Estimated by a model fitted to DFT

Calculations on cubic HoTl(100) on an orthorhombic FeP$_2$(010) substrate with estimated r2SCAN+rVV10 (remark: this method failed a lab check: work of separation) yield a work per unit area to separate the interface into two free surfaces of 3.13 J/m^2.
With estimated r2SCAN+rVV10, we obtain for P63/mmc Ti2AlN(10-10) on P3121 Te(10-10) (remark: this method failed a lab check: work of separation) a work per unit area to separate the interface into two free surfaces of 1.73 J/m^2.
Calculations on cubic SrSe(100) on an orthorhombic GeAsSe(001) substrate with estimated r2SCAN+rVV10 yield a work per unit area to separate the interface into two free surfaces of 0.29 J/m^2.
With estimated r2SCAN+rVV10, we obtain for fcc Cu(100) on a SiC(110) (F$\bar{4}$3m) substrate (remark: this method failed a lab check: work of separation) a work per unit area to separate the interface into two free surfaces of 2.88 J/m^2.